Surrogate-model predictions

Task: estimate the estimated r²SCAN+rVV10 result for As₂Se₃(010) [P2₁/c] with a VB₂(101̄1) [P6/mmm] overlayer (remark: this method failed a lab check: work of separation).
Answer: work of interfacial separation 0.5 J/m²

Q: What does estimated r²SCAN+rVV10 give for InI(001) [Cmcm] with a ZnV₂O₆(101̄) [C2/m] overlayer?
A: The work of interfacial separation is 0.4 J/m².

Q: What does estimated r²SCAN+rVV10 give for Pt(111) on TiSi(110) (FeB structure) (remark: this method has passed no lab check, and failed one on pairs that react)?
A: The work of separation (WoS) is 4.3 J/m².

Q: What does estimated r²SCAN+rVV10 give for Ta₂Si(112) [I4/mcm] with a Ti₂AlN(0001) [P6₃/mmc] overlayer?
A: The work of interfacial separation is 4.8 J/m².

Q: What does estimated r²SCAN+rVV10 give for C2/m Nb2Se(100) on Pmmn Cu3Al(100)?
A: The work of interfacial separation is 2.2 J/m².

Q: What does estimated r²SCAN+rVV10 give for InI(010) [Cmcm] with a LaS(100) [Fm3̄m] overlayer (remark: this method failed a lab check: work of separation)?
A: The work of interfacial separation is 0.7 J/m².

Q: What does estimated r²SCAN+rVV10 give for P6/mmm SrPd5(10-10) on Im-3m Ta(110)?
A: The work of interfacial separation is 4.7 J/m².

Q: What does estimated r²SCAN+rVV10 give for MgCO₃(101̄4) [R3̄c] with a MoSe₂(0001) [P6₃/mmc] overlayer?
A: The work of interfacial separation is 0.3 J/m².